Crystal, Space group, Functional, Smallest intraband plasma frequency [eV]
hexagonal MgCo₂Al₉, P6/mmm, ML-r²SCAN, 3.66
orthorhombic BaMgGe₂, Amm2, ML-r²SCAN, 1.71
monoclinic Ca₂PtNiGe₂, C2/m, ML-r²SCAN, 2.28
TiRh2In2, P4/mbm, ML-r²SCAN, 2.55